Neural-network predictions for real and hypothetical materials (not calculations).

With ML-r2SCAN meta-GGA, we obtain for Cu3NiTe2Ru3 (space group F-43m) a bulk modulus B of 167 GPa.
With ML-r2SCAN+rVV10 with HSE06 band edges, we obtain for the tetragonal CaZnF4(112)/hexagonal SrAgP(0001) interface a barrier height for holes going from CaZnF4 to SrAgP of -6.7 eV.
Calculations on the orthorhombic Zn2PN3(100)/rhombohedral RbLaO2(0001) interface with ML-r2SCAN+rVV10 with HSE06 band edges yield a barrier height for holes going from Zn2PN3 to RbLaO2 of -2.5 eV.
Calculations on amorphous Fe83B12Zr5 with ML-r2SCAN meta-GGA (remark: a learned potential made the glass; the modulus is about 15% above a fully relaxed glass's) yield a modulus of elasticity in tension of 149 GPa.
With ML-r2SCAN with HSE06 band edges, we obtain for La4Rh3 on GaN(0001) (remark: this method failed a lab check) an n-SBH of 0.6 eV.
Calculations on the GaAsSb (Sb fraction 0.75)/AlSb heterojunction on a (001) Al0.5625Ga0.4375Sb substrate with ML-HSE06+SOC (remark: this method failed a lab check) yield a barrier height for holes going from GaAs0.25Sb0.75 to AlSb of 0.5 eV.
Calculations on Nb5Si6 (space group Cmmm) with ML-DFT (PBEsol) yield a shear elastic modulus of 105 GPa.
Calculations on OsRuP (space group Pnma) with ML-r2SCAN meta-GGA yield a formation energy from the elements of -0.2 eV/atom.
With ML-HSE06 hybrid DFT, we obtain for Se35S24As22Ge13Ta6 glass (remark: a learned potential made the glass) a predicted E_g (without band tails) of 2.3 eV.
With ML-RPBE, we obtain for the (20-1) surface of Rh2ZrSe3 (space group C2/m) an adsorption energy of atomic hydrogen at the GGA-RPBE level of 0.1 eV.
Calculations on amorphous HfSiO4 covered by Zr3Ca with ML-r2SCAN meta-GGA (remark: a learned potential made the glass) yield an unrelaxed W_sep of 2.5 J/m^2.
With ML-HSE06 hybrid DFT, we obtain for Zn2PaBr5 (space group I4/mmm) a predicted band gap of 0.3 eV.